Estimated by a model fitted to DFT

Calculations on a pair made of O substituting for As and O substituting for As in zinc-blende GaAs with ML-HSE06 yield a complex binding energy for (O_As-O_As)× formed from O_As′ + O_As• (isolated defects minus complex) of 1.15 eV.
Calculations on Cu on Ge's site next to Te on Ge's site in diamond-cubic Ge in Fd-3m with surrogate HSE06 yield a complex binding energy for (Cu_Ge-Te_Ge)′ formed from Cu_Ge′′′ + Te_Ge•• (isolated defects minus complex) of 1.99 eV.
Calculations on a pair made of substitutional Zn and a Fe interstitial in diamond cubic Si in Fd-3m, no. 227 with ML-predicted HSE06 yield a complex binding energy for (Zn_Si-Fe_i)′ formed from Zn_Si′′ + Fe_i• (isolated defects minus complex) of 1.3 eV.
With ML-estimated HSE06, we obtain for Ag on Zn's site next to Si on O's site in wurtzite ZnO in P63mc a complex binding energy for (Ag_Zn-Si_O)• formed from Ag_Zn× + Si_O• (isolated defects minus complex) of 2.19 eV.
With estimated HSE06, we obtain for a pair made of Nb substituting for Si and a H interstitial in low quartz (SiO2) a complex binding energy for (Nb_Si-H_i)• formed from Nb_Si× + H_i• (isolated defects minus complex) of 0.42 eV.
Calculations on N on O's site next to interstitial N in monoclinic HfO2 in P21/c with ML-predicted HSE06 yield a complex binding energy for (N_O-N_i)•••••• formed from N_O•••• + N_i•• (isolated defects minus complex) of -0.49 eV.
Calculations on a pair made of N substituting for O and Y substituting for Sn in tetragonal rutile SnO2 with ML-estimated HSE06 yield a complex binding energy for Fermi level in the middle of the gap (isolated defects minus complex) of -0.11 eV.
With ML-predicted r²SCAN, we obtain for diffusion of interstitial Sr in zircon-type HfSiO4 (doubly positive) a migration barrier of 0.78 eV.
With surrogate HSE06, we obtain for Fe on Al's site next to Ga on Al's site in alpha-Al2O3 in R-3c a complex binding energy for Fermi level at the conduction band minimum (isolated defects minus complex) of -0.99 eV.
With surrogate HSE06, we obtain for a pair made of Cl substituting for O and Ga substituting for La in rhombohedral LaAlO3 in R-3c, no. 167 a complex binding energy for neutral pair from neutral constituents (isolated defects minus complex) of 1.54 eV.
With ML-estimated HSE06, we obtain for a pair made of substitutional As and substitutional In in cubic C in Fd-3m, no. 227 a complex binding energy for neutral pair from neutral constituents (isolated defects minus complex) of 3.2 eV.
With ML-r²SCAN, we obtain for Vac_O-mediated Cl_O diffusion in hexagonal La2O3 (triply positive) a migration barrier of 1.42 eV.